None of the values below was calculated or measured; each is a machine-learned estimate of what the named method would yield. Some random noise has been added.

Property: E_bind (energy cost of separating the pair) for neutral pair from neutral constituents; system: Li on In's site next to interstitial W in bixbyite In2O3 (Ia-3); ML-predicted hybrid DFT (HSE06) value: 7.2 eV.
The table lists the ML-predicted hybrid DFT (HSE06) pair binding energy for neutral defects (positive means attraction) for a defect pair of Sr substituting for N and a Co interstitial in sinoite (Si2N2O) as 5.1 eV.
With ML-predicted hybrid DFT (HSE06), the binding energy (positive if they attract) (between neutral defects) for a H–Bi defect pair (H<sub>Se</sub>–Bi<sub>Se</sub>) in 2H-WSe<sub>2</sub> is about 0.9 eV.
Based on ML-predicted hybrid DFT (HSE06), the binding energy of the complex (neutral pair from neutral constituents, positive if bound) for a Bi–Al defect pair (Bi_Si–Al_i) in ZrSiO4 (I4_1/amd) is estimated at 3.4 eV.
The ML-predicted hybrid DFT (HSE06) data give the binding energy (positive if they attract) (between neutral defects) for a vacancy–Ba defect pair (V_As–Ba_Al) in B3 AlAs as 3.18 eV.
The entry for MoSe₂ monolayer with substitutional Au on the Mo site sitting right next to Br on the Se sublattice records the ML-predicted hybrid DFT (HSE06) binding energy (cost of moving the two defects far apart, all species neutral) as 2.4 eV.
The neutral-state binding energy that ML-predicted hybrid DFT (HSE06) assigns to MoTe₂ monolayer with F at a site normally held by Mo sitting right next to the Co_Te substitutional defect is 3.2 eV.
[ML-predicted hybrid DFT (HSE06)] The binding energy (positive if they attract) (between neutral defects) for the magnesium-zirconium pair (Mg_Mo–Zrᵢ) in 2H-molybdenum disulphide (P6₃/mmc, #194) is 2.1 eV.
When a Sr atom occupying a Hf lattice site adjacent to H at an interstitial site in hafnon (HfSiO4) is treated with ML-predicted hybrid DFT (HSE06), the binding energy Eb (neutral pair from neutral constituents, positive means attraction) is 6.1 eV.
The pairing energy for neutral pair from neutral constituents (energy released on pairing) for the Bi-Se pair (Bi_O–Se_O) in tetragonal SrTiO3 (I4/mcm, #140), according to ML-predicted hybrid DFT (HSE06), is about 1.3 eV.
The ML-predicted hybrid DFT (HSE06) binding energy (energy released when two neutral defects form a neutral pair) for an extra O atom on the monolayer and P at a site normally held by Mo side by side in MoTe₂ monolayer is 0.95 eV.
System: the H–Li complex (H_O–Li_i) in rutile SnO2; functional: ML-predicted hybrid DFT (HSE06); binding energy Eb (neutral defects, isolated defects minus complex): about 1.1 eV.
With the ML-predicted hybrid DFT (HSE06) functional, the binding energy Eb for neutral pair from neutral constituents (> 0 is attractive) for Au in an interstitial position complexed with an O self-interstitial (Au_i–O_i) in cubic scandium sesquioxide (Ia-3) works out to 2.2 eV.
If you need the binding energy (separated minus paired, all defects neutral) for the nearest-neighbour pair of a single Mo adatom and one Fe atom in place of a host W atom in WS₂ monolayer, ML-predicted hybrid DFT (HSE06) gives 3.58 eV.
With the ML-predicted hybrid DFT (HSE06) functional, the binding energy (energy released when two neutral defects form a neutral pair) for an adsorbed Zr atom next to P on the Mo sublattice in MoTe₂ monolayer works out to 3.9 eV.
The predicted E$_b$ (energy cost of separating the pair) for neutral pair from neutral constituents for the $\mathrm{Na_{i}}$–$\mathrm{Na_{Mo}}$ center in 2H-MoS$_2$, using ML-predicted hybrid DFT (HSE06), is 1.5 eV.
In ML-predicted hybrid DFT (HSE06), the binding energy (positive if they attract) (between neutral defects) associated with the Cl$_{\mathrm{O}}$-Bi$_{\mathrm{Sc}}$ complex in cubic scandium oxide is 0.36 eV.
